| formula | space group | case | method | isotopically pure lattice thermal conductivity [W/(m K)] |
|---|---|---|---|---|
| Sr₂IrO₃F | P4/nmm | 300 K | ML-DFT (r2SCAN) | 3.0 |